Estimated by a model fitted to DFT

Q: What does ML-predicted HSE06 give for a nearest-neighbor pair of an extra, interstitial Cl atom and an extra, interstitial Cl atom in wurtzite GaN (P63mc) (remark: shallow levels aren't counted)?
A: The transition level above valence band (+2/+1) is 1.83 eV.

Task: estimate the surrogate HSE06 result for substitutional Ru on the C sublattice diffusing with a C vacancy in the 0 charge state in 4H-SiC.
Answer: long-range migration barrier 4.07 eV